Neural-network predictions for materials that may not exist (not calculations).

## TiN(001) on KBr(001) (rock salt structure)
ML-r²SCAN+rVV10 results
remark: this method failed a lab check
reversible work per unit area to separate the interface into two free surfaces: 0.32 J/m²

## film of cadmium(0001) on tantalum hemicarbide (0001)
ML-r²SCAN+rVV10 results
remark: this method failed a lab check
reversible work per unit area to separate the interface into two free surfaces: 2.85 J/m²

## film of copper(111) on α-cristobalite-structured silica(001)
ML-r²SCAN+rVV10 results
remark: this method failed a lab check
reversible work per unit area to separate the interface into two free surfaces: 1.62 J/m²

## film of gold(001) on Al-ended Ti2AlN(0001)
ML-r²SCAN+rVV10 results
remark: this method failed a lab check
reversible work per unit area to separate the interface into two free surfaces: 3.33 J/m²

## film of titanium aluminide (101) on Ti-ended titanium aluminum carbide 312 (0001)
ML-r²SCAN+rVV10 results
remark: this method failed a lab check
reversible work per unit area to separate the interface into two free surfaces: 4.03 J/m²

## film of platinum(001) on B-ended niobium diboride (0001)
ML-r²SCAN+rVV10 results
remark: this method failed a lab check
reversible work per unit area to separate the interface into two free surfaces: 4.50 J/m²

## film of gallium(010) on vanadium monoboride (101)
ML-r²SCAN+rVV10 results
remark: this method failed a lab check
reversible work per unit area to separate the interface into two free surfaces: 2.88 J/m²

## film of zinc(0001) on potassium tantalate (110)
ML-r²SCAN+rVV10 results
remark: this method failed a lab check
reversible work per unit area to separate the interface into two free surfaces: 0.53 J/m²